Task: estimate the ML-r2SCAN meta-GGA result for amorphous Ni-Nb (49 at.% Nb, balance Ni) (remark: a learned potential made the glass).
Answer: mean coordination number 12

Q: What does ML-r2SCAN+rVV10 give for amorphous As-Ga-S-Se (31 at.% Ga, 23 at.% S and 14 at.% Se, balance As) (remark: a learned potential made the glass)?
A: The mean coordination number is 3.

Task: estimate the ML-r2SCAN+rVV10 result for amorphous Se-As (31 at.% As, balance Se) (remark: a learned potential made the glass).
Answer: mean coordination number 2

Task: estimate the ML-r2SCAN+rVV10 result for amorphous SiC0.212N0.303 (2.588 g/cm3) (remark: a learned potential made the glass; the potential biases the coordination).
Answer: mean coordination number 4

Q: What does ML-r2SCAN+rVV10 give for amorphous S-As-Se (31 at.% As and 24 at.% Se, balance S) (remark: a learned potential made the glass)?
A: The mean coordination number is 2.

Q: What does ML-r2SCAN+rVV10 give for amorphous Mg25Ta25Si20S30 (remark: a learned potential made the glass)?
A: The mean coordination number is 8.

Q: What does ML-r2SCAN+rVV10 give for amorphous Zr62In8Se30 (remark: a learned potential made the glass)?
A: The mean coordination number is 10.

Task: estimate the ML-r2SCAN meta-GGA result for amorphous W-Ti-Hf (8 at.% Ti and 6 at.% Hf, balance W) (remark: a learned potential made the glass).
Answer: mean coordination number 13